Calculated results with some random noise added

With approximate HSE06, we obtain for a complex of beryllium on the gallium site and indium in place of one gallium atom in monoclinic Ga2O3 a transition level above valence band (0/-1) of 1.06 eV. With approximate HSE06, we obtain for Ge on Zr's site next to N on O's site in m-ZrO2 (remark: Ge_Zr–N_O(+5) has rearranged away from the named sites) a ε(+5/+4) measured down from the conduction band edge of 4.59 eV. With approximate HSE06, we obtain for a nearest-neighbor pair of Y in place of one Hf atom and a Si_Hf substitution in polar orthorhombic HfO2 (remark: the host may rearrange around Si_Hf–Y_Hf(+1)) a ε(+1/0) above the valence band maximum of 1.1 eV. Calculations on a Ca atom occupying a Ga site next to the Ga vacancy in hexagonal GaN with approximate HSE06 (remark: Ca_Ga–v_Ga(+2) can rearrange into a lower defect; the host may rearrange around Ca_Ga–v_Ga(+2); Ca_Ga–v_Ga can rearrange into a lower defect) yield a binding energy associated with Ca_Ga(+1) + v_Ga(+1) → Ca_Ga–v_Ga(+2) of 2.6 eV.